Estimated by a model fitted to DFT

Mo3Si(100) deposited on MgBe2N2(0001) | ML-r²SCAN+rVV10 (remark: this method failed a lab check: work of separation) | interfacial work of separation 1.5 J m-2